# Approximate values from a learned model for materials that may not exist

Y3ScTiO8 in P-1 by ML-DFT-r2SCAN → electronic permittivity by r2SCAN 4.36
Li12WMo5O24 in P1 by ML-DFT-HSE06 → predicted band gap 5.43 eV
RbK2Bi2Br9 in P321 by ML-DFT-HSE06 → predicted band gap 3.31 eV
Ba2NaB2SeF9 in Amm2 by ML-DFT-r2SCAN → electronic permittivity 2.39
amorphous B74N26 at 2.581 g/cm³ by ML-r2SCAN+rVV10 (remark: a learned potential made the glass) → Young's modulus 367 GPa
melt-quenched amorphous In5Sb8Se87 by ML-r2SCAN+rVV10 (remark: a learned potential made the glass) → formation energy -0.02 eV/atom
Ga9Ir (0001) in R-3m by ML-DFT-r2SCAN → surface energy 0.59 J/m²
Zn2Ga2HgTe7Se in P-1, temperature: 300 by ML-r2SCAN+rVV10 → mean lattice thermal conductivity with one isotope of each element at 300 K by the Boltzmann equation in r2SCAN 1.05 W/(m K)
Bi(0001) on a wurtzite-type BeO(10−10) substrate by ML-r2SCAN+rVV10 with HSE06 band edges → electron barrier 5.29 eV
LiSrAl2 (110) in Cmcm by ML-RPBE → adsorption energy of OH by RPBE -1.58 eV
ordered Sr3In0.5Ga0.5Sb3 in Cmce, Sn on the In site (SnIn) by ML-r2SCAN+rVV10 with HSE06 band edges (remark: further charges may be stable) → transition level above valence band (+1/0) 0.61 eV
melt-quenched amorphous Ti0.63La0.27Lu0.1O1.815 by ML-DFT-r2SCAN (remark: a learned potential made the glass) → static dielectric constant 25.6
GeBi in P4/nmm by ML-r2SCAN+rVV10 → energy of formation 0.19 eV per atom
Sc4SiTe4 in C2/m by ML-DFT-HSE06 → predicted band gap 0.00 eV
YZrMoB6 in R3m by ML-DFT-r2SCAN → resistivity at 300 K 18.4 μΩ cm
amorphous Zn87Mg7As6 oxide by ML-r2SCAN+rVV10 (remark: a learned potential made the glass) → formation energy -1.65 eV/atom